Predictions of a model fitted to DFT (not simulated directly).

UZnIn5PbI6Cl7 (R3) by ML-r2SCAN+U+rVV10 => separation between the lowest conduction band and the next one of the same spin 0.06 eV